Machine-learning estimates for real and hypothetical materials (not calculations).

ML-DFT-r2SCAN run on monoclinic strontium indium arsenide (SrIn2As2) (P2/m), (001)-oriented surface finished: surface energy = 0.6 J/m2
ML-r2SCAN+rVV10 with HSE06 band edges run on NbC (100) [Fm-3m]/Ba3TiS5 (001) [I4/mcm] (remark: this method failed a lab check) finished: electron barrier = 0.7 eV
ML-r2SCAN+rVV10 run on FeGa2S4 (2L) (remark: this method failed a lab check) finished: work of separation = 0.26 J/m²
ML-r2SCAN with HSE06 band edges run on Sc5Si3 on GaN(10-10) (remark: this method failed a lab check) finished: electron barrier = 0.7 eV
ML-DFT-r2SCAN run on (201) monoclinic Cl4IrOTl surface (C2/m) finished: surface energy = 0.2 J/m2
ML-DFT-r2SCAN run on tetragonal La-Co-Sn compound LaCo4Sn2 (P42/mnm) finished: shear modulus = 35 GPa
ML-DFT-r2SCAN run on amorphous SiO2/HfO2 stack with an oxide layer whose cations are 50% cerium and 50% cesium at a combined areal density of 3.6×10¹⁴ cm⁻² (remark: a learned potential made the glass; this method failed a lab check; the HfO2 is largely crystalline) finished: threshold shift = -1.01 V
ML-r2SCAN+rVV10 with HSE06 band edges run on P-62m TaN(11-20) on Fm-3m Ba2MgWO6(100) (remark: this method failed a lab check) finished: electron barrier = 1.6 eV
ML-DFT-r2SCAN run on triclinic francium molybdenum oxide (Fr2Mo2O7) (P-1), neutral O vacancy, O-rich regime finished: formation energy = 4.3 eV
ML-DFT-r2SCAN run on Sn(BF4)F (P4/n) finished: predicted band gap = 5.1 eV
ML-DFT-HSE06 run on (31-2) monoclinic bismuth disulfide surface (C2/m), from the bulk band edges finished: ionization energy = 5.6 eV
ML-DFT-r2SCAN run on SmPtSi (Pnma), (201) surface finished: work function = 3.4 eV
ML-DFT-r2SCAN run on orthorhombic Tb-Ni-Zr compound TbNiZr2 (Cmcm) finished: formation energy = -0.2 eV/atom
ML-DFT-r2SCAN run on rhombohedral radium gadolinium selenide (Ra3Gd4Se9) (R3) finished: mean linear thermal expansion at 300 K = 13 ppm/K
ML-r2SCAN+rVV10 run on LaGaO2(CO3) (Cmcm) finished: formation energy = -2.5 eV/atom
ML-r2SCAN+rVV10 run on glassy 47.1MgO–19Ga2O3–11.8Al2O3–22.2ZnO (mol%) (remark: a learned potential made the glass) finished: density = 4.1 g/cm³